Rough figures, taken from calculations and perturbed at random.

Approximate r2SCAN+rVV10 with HSE06 band edges puts the φ_Bp for monolayer PdSe2 on Pt(110) (remark: this method failed a lab check: a barrier's change between two contacts, against spectra) at about 1.3 eV.
Using approximate HSE06, we find that the (2−/0) transition level above the valence band for the Mg_Zr–Ti_Zr center in baddeleyite (zirconia) is 0.7 eV.
At the approximate HSE06 level, the (4−/2−) transition level below the conduction band for the C_O–Ca_Zr center in monoclinic zirconia is 1.72 eV.
For substitutional gallium on silicon site 1 of the film, surrounded by 2 Ge and 2 Si atoms, in sample 11 of an amorphous Ti0.50(Si,Ge)0.50 contact to Si0.5Ge0.5, the approximate r2SCAN (Ansatz, on VASP's structure) Φ_Bn shift is about 0.1 eV.
With exchange and correlation described by approximate HSE06, the impurity energy at the interface relative to the Ge interior for the GaAs/Ge(001) heterojunction with H incorporated interstitially at the interface (1.55×10¹⁴ per cm²) (remark: another sort of site lies lower) is -0.14 eV.
In the case of MoRh3 on F-terminated diamond(001) (remark: this method failed its lab check), the φ_Bp from approximate r2SCAN with HSE06 band edges is about 3.69 eV.
Using approximate r2SCAN, we find that the migration barrier in all three dimensions for Zr interstitial migration in silicon carbide (F-43m, 3C, +2 charge state) (remark: If the spin changes on the way, to 2 unpaired electrons, the barrier in r2SCAN could be as low as 1.84 eV) is about 1.74 eV.
The short answer is that the approximate HSE06 impurity energy at the interface relative to the Si interior for substitutional Tl on Ge or Si sites at the Si0.75Ge0.25/Si(110) interface (1.19×10¹⁴ per cm²) (remark: the alloy is an ordered stand-in) is -0.11 eV.
We consider aluminum sitting on gallium or indium sites where the In0.5Ga0.5P layer meets the underlying GaAs(001) (0.78×10¹⁴ per cm²), for which the approximate r2SCAN segregation energy from bulk In0.5Ga0.5P is 0.1 eV.
The (2−/−) double acceptor level above the valence band that approximate HSE06 assigns to the Au_Si–In_Si center in silicon-I is 0.8 eV.
In this work, the φ_Bp for the GaAs (001)–Rh2P interface (remark: this method failed its lab check) at the approximate r2SCAN with HSE06 band edges level is about 0.56 eV.
Question: For a RhTa electrode on a-Al2O3 (remark: a learned potential made the glass), what is the work of separation W_sep without relaxation in approximate r2SCAN? Answer: 2.42 J/m^2.
The approximate r2SCAN+rVV10 value of the interfacial work of separation for Ag(111) on Si3N4(0001) (α-silicon nitride structure) (remark: this method failed its lab check) is 1.10 J/m^2.
[approximate HSE06] The association energy (neutral defects, positive if bound) for In on Ge's site next to S on Ge's site in diamond-cubic Ge (Fd-3m) is 1.42 eV.
Approximate r2SCAN puts the segregation energy at the most favorable site for Pt in W at 800 K at -2.4 eV.
We report the approximate r2SCAN+rVV10 interfacial work of separation for an Ir2Si (001)/CaF2 (110) junction (remark: this method failed a lab check: work of separation) as 0.83 J/m^2.
The approximate r2SCAN+rVV10 with HSE06 band edges data give the ΔE_c (Mg(OH)2 relative to MoTe2) for the 2D heterostructure Mg(OH)2/MoTe2 as 2.52 eV.
The table lists the approximate r2SCAN segregation energy from bulk GaSb for Be_Ga at the InAs/GaSb(001) interface (1.33×10¹⁴ per cm²) as -0.04 eV.
